Estimates for ideal, clean interfaces

ML-predicted r2SCAN+rVV10 gives a Si(100)/BaCO3(101) stack a work of separation of 0.9 J/m². ML-predicted r2SCAN+rVV10 predicts that Fd-3m LaNi2(100) on P4/mmm MnPt(001) has a work of separation of 3.27 J/m². ML-predicted r2SCAN+rVV10 predicts that a Nb2Se3(10-1)/Cr2O3(01-12) stack (remark: this method failed a lab check: work of separation) has a work of separation of 0.78 J/m². ML-predicted r2SCAN+rVV10 predicts that P-3m1 CaMg2Sb2(10-11) on P212121 BeO2H2(011) has a work of separation of 0.65 J/m².